A fitted model's guesses:

| Crystal | Functional | Remark | Work of adhesion W_ad for rigid separation [J m⁻²] |
|---|---|---|---|
| Bi3Ir/amorphous Al2O3 | ML-r²SCAN | a learned potential made the glass | 0.16 |
| HfY/amorphous ZrO2 | ML-r²SCAN | a learned potential made the glass | 4.41 |